ML-r²SCAN predicts that SrYbSi4N7 (P63mc) (at 300 K) has a monoisotopic lattice thermal conductivity of 10 W/m·K.